Values estimated by a neural network for real and hypothetical materials:

SnAg2GeS4 (space group Pmn2_1), evaluated at temperature T = 300 K; ML-DFT (r2SCAN); tunnelling percent of conductivity: 18.9
Pt2MgSc3 (space group Pmc2_1); ML-DFT (r2SCAN); highest plasma frequency: 2.59 eV
Sc2Cs2Sb2O7 (space group P-3m1); ML-DFT (r2SCAN); r2SCAN gap without the coupling: 3.91 eV
Sc2Ti16Al (space group R3m); ML-DFT (r2SCAN); resistivity times mean free path along worst axis: 40.6 ×10⁻¹⁶ Ω m²
K3AuH4 (space group P23), at 300 K; ML-DFT (r2SCAN); lattice thermal conductivity: 0.86 W/(m K)
Na2GeH6 (space group Fm-3m); ML-r2SCAN shifted to the HSE06 gap; refractive index at 589 nm: 1.88
Zr2Mn2PPt6 (space group Imma); ML-DFT (r2SCAN); resistivity times mean free path along worst axis: 52 ×10⁻¹⁶ Ω m²
strontium orthosilicate (space group Fddd); ML-DFT (r2SCAN); electron Frohlich coupling: 2.53
TiNiBi2O6(102) (space group P2_1/c); ML-r2SCAN+U; estimated gap at face: 2.38 eV
Pd4AuCu (space group C2/m); ML-DFT (r2SCAN); reflectance (633 nm): 67.2 %
CuLiP3O9 (space group P-1); ML-r2SCAN+U; estimated least direct gap: 2.67 eV
Zn5Pd6As (space group Immm); ML-DFT (r2SCAN); sunlight absorbed by an opaque piece: 35.0 %